According to ML-r2SCAN+rVV10, B20 PdGa(100) on orthorhombic NiGe(101) has a work function of the film minus that of the substrate of -0.25 eV. At the ML-r2SCAN level, CaMn2SbP (Cmcm) shows an energy of cohesion of 3.64 eV per atom. At the ML-r2SCAN level, Au6 Ba8 Co1 Mg3 Pd2 (#38) shows a smallest principal plasma frequency of 1.74 eV. According to ML-r2SCAN, Mn2UPuO8 (Cmmm) has a tensile modulus of 160 GPa. At the ML-r2SCAN+rVV10 level, ordered Cs0.5Rb2Na0.5Bi (#187) shows a V/N of 47.2 Å³/atom. At the ML-r2SCAN+U level, Li4 O5 U1 (#87) (at 300 kelvin) shows a frequency ω at which the normalized cumulative κ_L reaches 90% of 297 cm^-1. According to ML-r2SCAN with spin–orbit coupling, C12H21ClN2S (#2) has a linear spin-splitting coefficient of the conduction band of 0.0000 eV Å. At the ML-r2SCAN level, LaBe3Al2Cu6PdPt (Cmcm) shows a first (lowest) plasmon energy of 14.1 eV. At the ML-r2SCAN+U shifted to the HSE06 gap level, Cl2 Cu1 F1 Rb1 (#123) shows an α at 589 nm (direct transitions only) of 0.0 per μm. At the ML-r2SCAN+rVV10 level, Cr7 La1 S32 (#51) shows a σ_abs/V for a small spherical nanoparticle in water at λ = 400–700 nm of 6.94 μm²/μm³. According to ML-r2SCAN shifted to the HSE06 gap, K2 Pd3 S4 (#69) has a predicted onset–gap separation (E_onset − E_gap) of 0.196 eV. According to ML-r2SCAN, Cu1 Pt5 Sc2 Zr2 (#47) has an imaginary permittivity ε″ at 633 nm of 18.4. According to ML-r2SCAN, Ac1 Li3 S6 Y2 (#12) has a tensile modulus of 69 GPa. According to ML-r2SCAN, Ag1 In5 S8 (#216) has a maximum longitudinal piezoelectric voltage coefficient of 17 mV m/N. According to ML-r2SCAN+rVV10, La4 N2 Te1 (#166) has a stiffness coefficient c11 of 108 GPa. According to ML-r2SCAN, ordered MgIn0.5Al0.5 (#166) has a predicted band gap with SOC of 0.00 eV.